Machine-learning estimates, not calculations

Formula, Theory, Remark, Separation work [J/m²]
film of Ag(100) on monoclinic BiVO4(110), ML-predicted r2SCAN+rVV10, this method failed a lab check: work of separation, 0.74
film of MgPd(110) on Bi(01-12), ML-predicted r2SCAN+rVV10, -, 1.44
Pnma PdSi(011) on I4/mmm NbPd3(112), ML-predicted r2SCAN+rVV10, -, 3.21
film of TiH2(112) on Ta2B(101), ML-predicted r2SCAN+rVV10, -, 3.74